Estimates for ideal, clean interfaces

a film of orthorhombic Bi2SiO5(110) on tetragonal CdZnTe2(100) [zincblende (110)] was studied in estimated r2SCAN+rVV10, where its work of separation per unit area equals 0.36 J/m^2.